Estimates, from a fitted model

# ML-estimated band gap [eV]; ML-estimated Debye temperature [K]; ML-estimated volume per atom [Å³]; ML-estimated point of fusion [kelvins]; ML-estimated formation enthalpy [eV/atom]
InS<sub>8</sub>Sb<sub>4</sub>: 1.62, 213, 24.3, 886, -0.35
RbGdZnS<sub>3</sub>: 3.62, 231, 25.6, 1506, -1.76
CaAs<sub>2</sub>O<sub>4</sub>: 4.11, 315, 15.58, 938, -2.03
K0.85Rb0.15NdSiS4: 3.50, 237, 25.3, 1325, -1.66
GeNi5B2O10: 3.79, 594, 9.36, 1789, -1.79
Cs<sub>5</sub>Na<sub>6</sub>(BO<sub>2</sub>)<sub>11</sub> (C2): 5.58, 300, 14.21, 1100, -2.52
CsPbCS3F: 2.71, 159, 25.5, 790, -0.99
Bi(TlSe)3: 0.95, 111, 29.7, 698, -0.37
Cu<sub>3</sub>Ta<sub>0.01</sub>Nb<sub>0.99</sub>Te<sub>2</sub>S<sub>2</sub>: 1.71, 247, 23.0, 1282, -0.52
KNbS<sub>3</sub>: 1.19, 245, 23.8, 1162, -1.22
Y(InS<sub>2</sub>)<sub>3</sub>: 1.27, 276, 22.1, 1329, -1.14
Ba0.3Ca0.3Pb0.4SN0.8O3.2: 4.45, 299, 14.15, 1071, -1.66
BH<sub>4</sub>BrO<sub>6</sub> (C2/m): 5.28, 328, 10.41, 460, -0.92
CaYCu<sub>0.95</sub>Rb<sub>0.05</sub>S<sub>3</sub>: 2.55, 320, 20.9, 1571, -1.92
Zn<sub>1.07</sub>Al<sub>1.746</sub>Cr<sub>0.194</sub>O<sub>4</sub>: 4.87, 718, 9.72, 2137, -2.95
ScK<sub>2</sub>SiS<sub>4</sub> (I-42d): 3.12, 273, 24.6, 1305, -1.60
Cd<sub>0.08</sub>Hg<sub>0.92</sub>Se: 0.58, 148, 28.1, 993, -0.26
Er<sub>0.8</sub>Al<sub>0.2</sub>CoO<sub>3</sub>: 1.75, 512, 10.09, 1954, -2.63
FeAs<sub>2</sub>O<sub>6</sub> (P4<sub>2</sub>/mnm): 2.10, 582, 9.88, 1309, -1.51
MgBiS<sub>2</sub>Cl: 1.86, 233, 22.8, 1094, -1.14
Cr<sub>1.1968</sub>V<sub>1.7952</sub>O<sub>4</sub>: 1.08, 526, 10.34, 2117, -2.44
Gd<sub>0.98</sub>Eu<sub>0.01</sub>Tb<sub>0.007</sub>Dy<sub>0.003</sub>AlO<sub>3</sub>: 7.10, 597, 10.45, 2262, -3.72
Al<sub>0.41</sub>Zn<sub>0.0045</sub>In<sub>0.0255</sub>Ga<sub>0.56</sub>N (P6<sub>3</sub>mc): 4.08, 691, 11.16, 2190, -1.07
Ba<sub>0.2</sub>Eu<sub>0.8</sub>Ga<sub>2</sub>Se<sub>4</sub>: 2.26, 208, 26.4, 1312, -1.26
Fe<sub>4</sub>B<sub>4</sub>Br<sub>5</sub>: 1.98, 255, 16.99, 1038, -0.48
CsInBr<sub>4</sub>: 3.91, 109, 38.6, 682, -1.44
Sc1.93Sn0.07O3: 5.86, 673, 11.91, 2561, -3.87
Mn<sub>0.11</sub>TePb<sub>0.89</sub>: 0.41, 165, 32.4, 1116, -0.37
Na<sub>3</sub>CuH<sub>9</sub>S<sub>6</sub>O<sub>19</sub>: 3.30, 360, 11.21, 606, -1.33
Sr<sub>9.5</sub>Ba<sub>0.5</sub>Ge<sub>16</sub>B<sub>6</sub>O<sub>51</sub>: 5.26, 452, 12.86, 1579, -2.54
AsClO: 4.19, 192, 21.5, 422, -1.09
CsErH4: 3.81, 209, 17.90, 924, -0.49